Surrogate-model predictions

| crystal | case | method | remark | location of ε(+1/0) above the valence band edge [eV] |
|---|---|---|---|---|
| α-Al2O3 | interstitial O atom and Zn at a site normally held by Al on neighbouring sites | ML-estimated HSE06 | shallow levels aren't counted | 0.84 |